1. triclinic C16H16HgN2O8S2 (100) (P-1, No. 2): ML-r²SCAN+rVV10 γ_surf 0.2 J/m^2
2. triclinic Sr4OsN4 (100) (P-1, No. 2): ML-DFT (r2SCAN) γ_surf 0.7 J/m^2
3. tetragonal NiIr3Pt2 (102) (P4/mmm, No. 123): ML-DFT (r2SCAN) γ_surf 2.3 J/m^2
4. K3RbMn4As4 (P4/nmm), (001) surface: ML-r²SCAN+rVV10 γ_surf 0.2 J/m^2
5. SmCo4Cu (P-6m2), (10-12) surface: ML-DFT (r2SCAN) γ_surf 1.8 J/m^2
6. orthorhombic Ho2Se3 (010) (Fddd, No. 70): ML-r²SCAN+rVV10 γ_surf 0.6 J/m^2
7. orthorhombic SrCeS3 (121) (Pnma, No. 62): ML-DFT (r2SCAN) γ_surf 0.6 J/m^2
8. tetragonal La5Cu2Si3Sn2Ge (112) (I4/mmm, No. 139): ML-DFT (r2SCAN) γ_surf 1.0 J/m^2
9. tetragonal NbCuGe (110) (P4/nmm, No. 129): ML-DFT (r2SCAN) γ_surf 1.7 J/m^2
10. Ag3Mg2SbO6 (C2/m), (10-1) surface: ML-DFT (r2SCAN) γ_surf 1.0 J/m^2
11. cubic YCu24Al7 (111) (Pm-3m, No. 221): ML-DFT (r2SCAN) γ_surf 1.6 J/m^2
12. rhombohedral Ag2Th2P2TeSe (10-14) (R3m, No. 160): ML-DFT (r2SCAN) γ_surf 0.6 J/m^2